{"compound": "Ba3Fe6As8P4", "space_group": "Immm", "method": "ML-r²SCAN", "phonon free energy at 600 K [meV per atom]": -142}
{"compound": "LaYZrTiO₇", "space_group": "Imma", "method": "ML-r2SCAN with spin–orbit coupling", "spin-splitting coefficient α for conduction electrons [eV Å]": 0.0000}
{"compound": "Lu4GaO3", "space_group": "P63/mmc", "method": "ML-r²SCAN", "localized surface plasmon resonance quality factor −ε_1/ε_2 at 633 nm": 0.43}
{"compound": "Cd₂Co₃O₈", "space_group": "P1̄", "method": "ML-r2SCAN+U", "volume dependence of the magnetic moment, ∂ln m/∂ln V": 0.86}
{"compound": "Mg₂InVN₄", "space_group": "Pmn2₁", "method": "ML-r²SCAN", "cell volume per atom [A^3/atom]": 12.8}
{"compound": "BiW₂BAs₂O₁₀", "space_group": "P2₁/m", "method": "ML-r2SCAN+U and HSE06", "normal-incidence reflectance below the band gap": 0.129}
{"compound": "Rb₄Nb₂S₁₁", "space_group": "Pca2₁", "method": "ML-r²SCAN", "r2SCAN band gap without spin-orbit coupling [eV]": 1.72}
{"compound": "Ti₆NbGe₄Mo", "space_group": "Cm", "method": "ML-r²SCAN", "R(450 nm) [%]": 50.2}
{"compound": "ZnSi2VO6", "space_group": "P21/c", "method": "ML-r2SCAN+U", "E(next same-spin CB) − E(lowest CB) [eV]": 1.19}
{"compound": "CFeN", "space_group": "Pmn2₁", "method": "ML-LDA", "cell volume per atom [A^3/atom]": 8.23}
{"compound": "Mg₂Cd₃Se₅", "space_group": "I4̄m2", "method": "ML-r2SCAN+rVV10 and r2SCAN", "stiffness coefficient c66 [GPa]": 9.3}
{"compound": "CoPd4Zn2Al", "space_group": "P4/mmm", "method": "ML-r²SCAN", "free-carrier plasma energy without interband screening [eV]": 4.73}
{"compound": "ZnIn₂GeN₄", "space_group": "I4̄2m", "system": "vanadium incorporated on the Ge sublattice", "method": "ML-r2SCAN, against HSE06's band edges", "ionization energy of the deepest defect level, measured from the nearer band edge [eV]": 0.261}
{"compound": "hexagonal Mo₂GaC(0001)/monoclinic TiS₃(001) stack", "method": "ML-r2SCAN+rVV10", "interface dipole potential step ΔV [eV]": -0.11}
{"compound": "strontium cobalt vanadate (SrCo₂V₂O₈)", "space_group": "I4₁cd", "method": "ML-r2SCAN+U", "estimated volumetric deformation potential of the energy gap [eV]": 2.24}
{"compound": "TaO2CoIn2", "space_group": "Pmn21", "method": "ML-r²SCAN", "maximum atomic magnetic moment μ_max [μB]": 1.01}